Li₂WO₄ (lithium tungsten oxide) (#55), (110) face, from the bulk band edges by ML-r²SCAN → ionization potential (IP) 6.68 eV